Calculated results with some random noise added

Compound; Symmetry; System; Method; Remark; Result
bixbyite indium sesquioxide; #206; substitutional gallium on the indium site paired with a missing indium atom; approximate hybrid DFT (HSE06); the host may rearrange around Ga_In–v_In(+1); E(1+/0) - E_VBM 1 eV
wurtzite aluminium nitride; #186; substitutional oxygen on the nitrogen site paired with the hydrogen interstitial; approximate hybrid DFT (HSE06); -; E(2+/0) - E_VBM 1.8 eV
monoclinic zirconium oxide; #14; substitutional hafnium on the zirconium site paired with the hydrogen interstitial; approximate hybrid DFT (HSE06); -; E(1+/1−) - E_VBM 3.65 eV
hexagonal La2O3; P-3m1; Al on La's site next to Ge on La's site; approximate hybrid DFT (HSE06); -; E(1+/1−) - E_VBM 3.72 eV
α-Al2O3; R-3c; Cl on O's site next to Y on Al's site; approximate hybrid DFT (HSE06); -; E(2+/1+) - E_VBM 0.63 eV
diamond cubic elemental silicon; -; indium substitutional paired with the iron interstitial; approximate hybrid DFT (HSE06); -; E(1+/0) - E_VBM 0.22 eV
baddeleyite-type hafnium dioxide; -; substitutional aluminum on the hafnium site paired with a missing oxygen atom; approximate hybrid DFT (HSE06); at or just beyond a band edge in HSE06; E(2−/3−) - E_VBM 5.81 eV
HfZrO4; Pc; Sr on Hf's site next to Ta on Hf's site, an ordered alloy; approximate hybrid DFT (HSE06); "some electrons of Sr_Hf–Ta_Hf(-5) may be the host's own; Sr_Hf–Ta_Hf(-5) may not be converged"; E(3−/5−) - E_VBM 5.33 eV
InGaZnO4; P2/m; Al on Zn's site next to N on O's site, an ordered alloy; approximate hybrid DFT (HSE06); "Al_Zn–N_O(+5) has rearranged away from the named sites; Al_Zn–N_O(+5) may not be converged; the host may rearrange around Al_Zn–N_O(+5)"; E(5+/1+) - E_VBM 0.97 eV
cubic yttrium(III) oxide; #206; substitutional silicon on the yttrium site paired with substitutional zirconium on the yttrium site; approximate hybrid DFT (HSE06); -; E(3+/2+) - E_VBM 1.02 eV
β-trisilicon tetranitride; #176; substitutional carbon on the nitrogen site paired with substitutional phosphorus on the silicon site; approximate hybrid DFT (HSE06); "some electrons of C_N–P_Si(-4) may be the host's own; C_N–P_Si(-4) may not be converged"; E(2−/4−) - E_VBM 5.47 eV
carbon; #227; tin substitutional paired with a carbon interstitial; approximate hybrid DFT (HSE06); "Sn_C–C_i(+2) may not be converged; Sn_C–C_i(+1) may not be converged; at or just beyond a band edge in HSE06"; E(2+/1+) - E_VBM 0.66 eV
alpha-quartz silicon(IV) oxide; -; copper interstitial; approximate hybrid DFT (HSE06); the host may rearrange around Cu_i(-1); E(1+/1−) - E_VBM 5.78 eV
zinc-blende ZnS; F-43m; vacancy of Zn next to a vacancy of Zn; approximate hybrid DFT (HSE06); "v_Zn–v_Zn(-4) is lower with its parts further apart; v_Zn–v_Zn(-4) may not be converged; v_Zn–v_Zn can rearrange into a lower defect"; E(3−/4−) - E_VBM 2.41 eV
wurtzite zinc monoxide; -; missing oxygen atom paired with a missing zinc atom; approximate hybrid DFT (HSE06); -; E(2+/1+) - E_VBM -0.14 eV
alpha-gallium mononitride; -; nitrogen interstitial; approximate hybrid DFT (HSE06); -; E(0/1−) - E_VBM 2.59 eV